Calculated results with some random noise added

We ran approximate HSE on Sn migration by the interstitial mechanism in ZnS in F-43m (zinc-blende, charge +2) (remark: In r2SCAN a form with the displaced host atom further from the guest, or the host further rearranged, lies up to 0.2 eV below the lowest compact form) and found that its migration barrier in all three dimensions is 0.32 eV.